# Learned estimates of DFT results for known or invented materials

[ML-r²SCAN+rVV10] CoSiTe4 (P2/m): formation energy per atom = -0.1 eV/atom